## Na<sub>15</sub>AgAu<sub>3</sub>F<sub>14</sub> [Cm, No. 8]
ML-HSE06 results
electronic permittivity: 3.07

## Ge<sub>5</sub>Ir<sub>3</sub> [Cmmm, No. 65], (221) slab
ML-r2SCAN results
adsorption energy of O by r2SCAN: 0.22 eV

## Ga5AlO9 [Pbca]
ML-r2SCAN, without spin-orbit coupling, over all directions results
mean electron effective mass: 0.30 m_e

## Y4AsB4S [P-6m2], (10-14) surface
ML-r2SCAN results
surface energy: 1.32 J/m2

## amorphous SiO<sub>2</sub>/HfO<sub>2</sub> with a mixed-oxide dipole layer (75% Te, 25% P)
ML-r2SCAN results
remark: a learned potential made the glass; this method failed a lab check; the HfO2 is largely crystalline
threshold shift: -0.915 V

## YTa<sub>7</sub>O<sub>19</sub> (yttrium heptatantalate) [P-6c2, No. 188], neutral V<sub>Ta</sub>, Ta-rich
ML-r2SCAN results
formation energy: 15.37 eV

## BaAu5In [R-3m]
ML-r2SCAN results
plasma frequency: 4.06 eV

## Ba<sub>3</sub>GaCd<sub>3</sub> [Imm2, No. 44], neutral V<sub>Cd</sub>, Cd-rich
ML-r2SCAN results
formation energy: 0.75 eV

## AlSi deposited on a-SiO<sub>2</sub>
ML-r2SCAN results
remark: a learned potential made the glass; this method failed a lab check
effective work function: 3.93 eV

## Na<sub>2</sub>HgSn [P4/nmm, No. 129]
ML-r2SCAN results
predicted band gap: 0.00 eV

## interface between a-V<sub>0.8</sub>Al<sub>0.2</sub>O<sub>2.3</sub> and 4H-SiC
ML-r2SCAN with hybrid band edges results
remark: a learned potential made the glass; this method failed a lab check
electron barrier: -0.09 eV

## Hf<sub>6</sub>TaIn<sub>5</sub> [Cmmm, No. 65]
ML-r2SCAN results
shear modulus: 47.0 GPa

## amorphous GeTeSe (atomic ratio Ge:Te:Se = 40:35:25)
ML-r2SCAN+D3 results
remark: a learned potential made the glass
formation energy: -0.03 eV/atom

## TiMn₇AgSnO₁₄ [Pa3̄, cubic]
ML-r2SCAN+U results
shear modulus: 61 GPa

## Lu<sub>3</sub>Al(TeO<sub>6</sub>)(BO<sub>3</sub>)<sub>2</sub> [R3, No. 146], temperature: 300
ML-r2SCAN results
mean lattice thermal conductivity with one isotope of each element at 300 K by the Boltzmann equation in r2SCAN: 7.4 W/(m K)

## In<sub>0.9375</sub>Ga<sub>0.0625</sub>As<sub>0.9375</sub>Sb<sub>0.0625</sub>/InP<sub>0.375</sub>As<sub>0.625</sub> heterojunction, pseudomorphic on InP(001)
ML-HSE06 + SOC results
remark: this method failed a lab check
hole barrier from the first layer into the second: 0.28 eV

## Ca<sub>5</sub>GeTe<sub>6</sub> [P-3m1, No. 164], (0001) slab
ML-r2SCAN+rVV10 results
surface energy: 0.44 J/m2

## amorphous Si–Ta–O–N (22.1 at.% Si, 10.4 at.% Ta, 62.1 at.% O and 5.4 at.% N)
ML-HSE06 results
remark: a learned potential made the glass
predicted gap with tail states: 4.14 eV

## CdTe (cadmium(II) telluride) [F-43m, No. 216], Ho<sub>Cd</sub>
ML-DD-RSH-CAM results
remark: further charges may be stable; 4f levels left out
transition level above valence band (+1/0): 1.93 eV

## Si<sub>3</sub>S<sub>5</sub>Cl [P2/m, No. 10]
ML-r2SCAN+U results
formation energy: -0.76 eV/atom

## ML PtS<sub>2</sub> supported on HfSiS
ML-r2SCAN+rVV10 with HSE06 band edges results
remark: this method failed a lab check
electron barrier: 0.66 eV

## cubic PbTiO<sub>3</sub> (100) with a PbS (110) overlayer
ML-r2SCAN+rVV10 results
remark: this method failed a lab check
work of separation: 0.72 J/m²

## HgNO<sub>2</sub> (mercury(I) nitrite) [P4<sub>1</sub>22, No. 91]
ML-r2SCAN+U, with HSE06's ε∞ results
static dielectric constant: 9.3

## interface between a-La<sub>0.8</sub>Y<sub>0.2</sub>O<sub>1.5</sub> and GaSb
ML-r2SCAN with hybrid band edges results
remark: a learned potential made the glass; this method failed a lab check
electron barrier: 2.25 eV